About these data: all values are estimated by a machine-learned model of the named method and are neither calculated nor measured. Some random noise has been added.

Note that the ML-estimated HSE06 hybrid DFT binding energy (positive if they attract) (between neutral defects) for Cr on Ge's site next to interstitial Cu in zinc-blende SiGe (F-43m, an ordered alloy) is 2.5 eV.
With ML-estimated HSE06 hybrid DFT, the association energy (neutral pair from neutral constituents, isolated defects minus complex) for a Cr–Ni defect pair (Cr_Ge–Ni_i) in zinc-blende Si0.5Ge0.5 (F-43m, cubic, alloy in an ordered configuration) is 1.7 eV.
According to ML-estimated HSE06 hybrid DFT, the binding energy (positive if they attract) (between neutral defects) for a pair made of a tungsten substitutional and a lithium substitutional (W_{Ge}–Li_{Ge}) in α-germanium equals 1.7 eV.
For reference, the ML-estimated HSE06 hybrid DFT binding energy (> 0 is attractive) for neutral pair from neutral constituents for an aluminum interstitial defect adjacent to a chlorine interstitial defect (Alᵢ–Clᵢ) in diamond cubic Si is 1.1 eV.
[ML-estimated HSE06 hybrid DFT] The pair binding energy (neutral pair from neutral constituents, positive = bound) for a W–Au defect pair (W(Ge)–Auᵢ) in zinc-blende SiGe (F4̄3m, no. 216, an ordered alloy) is 1.1 eV.
The predicted attachment energy (one extra neutral interstitial joining a neutral cluster, positive if bound) for Pt at an interstitial site attached to a dopant-vacancy complex of composition BV in diamond-cubic Ge (Fd-3m), using ML-estimated HSE06 hybrid DFT, is 4.4 eV.
Checked the ML-estimated HSE06 hybrid DFT binding energy E_b (neutral defects, > 0 is attractive) for P on Si's site next to interstitial Ag in diamond cubic Si (Fd-3m) and got about 0.28 eV.
The ML-estimated HSE06 hybrid DFT data give the binding energy E$_{b}$ (energy released on pairing) for neutral pair from neutral constituents for a pair made of substitutional Hf and substitutional N in diamond-cubic Ge (#227) as about 2.8 eV.
Our ML-estimated HSE06 hybrid DFT estimate of the E_bind (isolated defects minus complex) for neutral defects for the zirconium–zirconium complex (Zrᵢ–Zr_Si) in zincblende SiGe (atomically ordered alloy) is 1.7 eV.
According to ML-estimated HSE06 hybrid DFT, the binding energy of the complex for neutral defects (positive = bound) for Ag in an interstitial position complexed with vanadium in an interstitial position in diamond-cubic Ge (Fd-3m) equals 0.6 eV.
For the binding energy (positive if they attract) (between neutral defects) for Cd on Ge's site next to Co on Ge's site in diamond-cubic Ge (Fd-3m), the ML-estimated HSE06 hybrid DFT value is 0.5 eV.
For a system consisting of H on Si's site next to Zr on Si's site in zinc-blende SiGe (F-43m, an ordered alloy), the ML-estimated HSE06 hybrid DFT complex binding energy for neutral defects (energy released on pairing) is 2.2 eV.
Applied to a vacancy with four Te on neighbouring lattice sites in Si (remark: all defects neutral), ML-estimated HSE06 hybrid DFT gives the cumulative binding energy as 10.7 eV.
The ML-estimated HSE06 hybrid DFT data give the total association energy (energy released when the vacancy and all dopants come together, all species neutral) for the vacancy-centred SnAs3V cluster in Si as 5.6 eV.
In ML-estimated HSE06 hybrid DFT, the total binding energy associated with the Ga2Be2V cluster in Si (remark: all defects neutral) is 5.18 eV.
At the ML-estimated HSE06 hybrid DFT level, the pairing energy (neutral pair from neutral constituents, energy released on pairing) for a Sc-for-Ge substitution complexed with a Ba-for-Si substitution in zinc-blende Si0.5Ge0.5 (F-43m, compositionally ordered alloy) is about 2.53 eV.
